According to ML-r²SCAN+U shifted to the HSE06 gap, MnCu3(AlO4)6 (space group P1) has a direct contribution to the absorption coefficient at 589 nm of 1.5 per μm.